Estimates for ideal, clean interfaces

| crystal | functional | remark | work of interfacial separation [J/m^2] |
|---|---|---|---|
| Ir2Si(100)/zirconium triselenide (001) junction | ML-estimated r²SCAN+rVV10 | this method failed a lab check: work of separation | 1.91 |
| calcium sulfide (100)/aluminum phosphide (100) junction | ML-estimated r²SCAN+rVV10 | - | 1 |
| Mn2Au(001)/AlInN2(010) [wurtzite (10-10)] junction | ML-estimated r²SCAN+rVV10 | this method failed a lab check: work of separation | 2.44 |
| indium monoselenide (0001) (P6_3/mmc)/platinum tetrafluoride (100) junction | ML-estimated r²SCAN+rVV10 | - | 0.64 |